formula; space group; method; bulk modulus [GPa]
Y2RuSnGa4; Amm2; ML-r²SCAN; 90
orthorhombic Sr₄CoPaO₈; Cmmm, No. 65; ML-r²SCAN+U; 119
Mg5H5Br2Cl3O5; P21; ML-r²SCAN+rVV10; 32
orthorhombic SrGaSe(InSe₃); Pccn, No. 56; ML-r²SCAN; 34
tetragonal NbAl₂Zn₂AgAu₇; I4/mmm, No. 139; ML-r²SCAN; 138
orthorhombic GaO(OH); Pnma, No. 62; ML-r²SCAN; 143
CaCdGa; Pnma; ML-r²SCAN; 50
tetragonal Cu₂CdGeS₄; P-42c, No. 112; ML-r²SCAN; 76
monoclinic CaAg(CO₃)₂; C2/c, No. 15; ML-r²SCAN; 67
orthorhombic Cs₃Ru₃O₈; Amm2, No. 38; ML-r²SCAN+U; 42
Fe2ZnTe2F2; P-4m2; ML-r²SCAN+rVV10; 53
orthorhombic Sr₄AgCs; Cmcm, No. 63; ML-r²SCAN; 9
monoclinic Zr₃Cu₄Sn₂; C2/m, No. 12; ML-r²SCAN; 125
hexagonal Rb₃TeS₂; P-62m, No. 189; ML-r²SCAN+rVV10; 17
trigonal KAl(SeO₄)₂; P-3m1, No. 164; ML-r²SCAN; 33
CuCoF4; Cmmm; ML-r²SCAN; 115